Estimates for ideal, clean interfaces

- Cd(0001)/berlinite-type GaPO4(01−12): ML-r2SCAN+rVV10 (remark: this method failed a lab check: a work of adhesion's change between two substrates) work of separation 0.32 J/m²
- monoclinic Ir4Si5(001) deposited on cubic ZnTe(100): ML-r2SCAN+rVV10 (remark: this method failed a lab check: work of separation) work of separation 1.16 J/m²
- I41/amd YSi2(001) on I4/mmm Ba2ZnN2(001): ML-r2SCAN+rVV10 (remark: this method failed a lab check: work of separation) work of separation 1.08 J/m²
- face-centered cubic Au(111) deposited on orthorhombic ZrTe5(021): ML-r2SCAN+rVV10 work of separation 0.91 J/m²